Estimates from a network trained on simulations for materials that may not exist (not first-principles results):

At the ML-DD-RSH-CAM level, F replacing O (F_O) in Sb₂OS₂ (antimony oxysulfide) in P1̄ (remark: further charges may be stable) shows a transition level above valence band (+1/0) of 2.2 eV.
At the ML-r²SCAN level, BaRhAgSn₂ in I4̄m2 shows a formation energy of -0.5 eV/atom.